A fitted model's guesses for real and hypothetical materials (not simulated directly)

[ML-r²SCAN+rVV10] a-Se₅₄Sb₃₃Ga₁₃ (remark: a learned potential made the glass): Young modulus = 24.2 GPa
[ML-r²SCAN+rVV10] a-Si₀.₇₅Al₀.₁₉Ca₀.₀₆O₀.₄₄N₀.₉₄ (remark: a learned potential made the glass): Young modulus = 190 GPa
[ML-r²SCAN+rVV10] amorphous Zr71Sn29 oxide (remark: a learned potential made the glass): Young modulus = 134 GPa
[ML-r²SCAN+rVV10] amorphous O39B20N32Si9 at 2.765 g/cm³ (remark: a learned potential made the glass): Young modulus = 206 GPa
[ML-r²SCAN] amorphous Al₅₄B₂₃Zr₂₃ alloy (remark: a learned potential made the glass; the modulus is about 15% above a fully relaxed glass's): Young modulus = 134 GPa
[ML-r²SCAN+rVV10] a-B₀.₄₁Al₀.₃₃Mg₀.₁₆Zr₀.₁O₁.₀₇N₀.₂₇ (remark: a learned potential made the glass): Young modulus = 109 GPa
[ML-r²SCAN+rVV10] a-Ge₅₁Se₂₀S₂₀Sb₉ (remark: a learned potential made the glass): Young modulus = 39.4 GPa
[ML-r²SCAN+rVV10] amorphous Al94Ta6 oxide (remark: a learned potential made the glass): Young modulus = 161 GPa
[ML-r²SCAN+rVV10] a-Te₄₅Ge₃₈Se₁₇ (remark: a learned potential made the glass): Young modulus = 22.7 GPa
[ML-r²SCAN+rVV10] a-Te₄₉Bi₂₈S₂₃ (remark: a learned potential made the glass): Young modulus = 21.6 GPa
[ML-r²SCAN+rVV10] amorphous C68Hf22N10 at 2.681 g/cm³ (remark: a learned potential made the glass): Young modulus = 300 GPa
[ML-r²SCAN+rVV10] a-Ge₃₉Se₃₆As₁₉S₆ (remark: a learned potential made the glass): Young modulus = 30.1 GPa
[ML-r²SCAN+rVV10] amorphous Co45La34Si21 oxynitride with 14% N (remark: a learned potential made the glass): Young modulus = 84 GPa
[ML-r²SCAN+rVV10] a-Si₀.₅₆C₀.₀₆H₀.₃₈ (1.911 g/cc) (remark: a learned potential made the glass): Young modulus = 64 GPa
[ML-r²SCAN] amorphous Ta51Fe13Si18B18 (remark: a learned potential made the glass; the modulus is about 15% above a fully relaxed glass's): Young modulus = 206 GPa
[ML-r²SCAN+rVV10] a-Si₀.₅₃C₀.₁₂N₀.₁₃H₀.₂₂ (2.252 g/cc) (remark: a learned potential made the glass): Young modulus = 114 GPa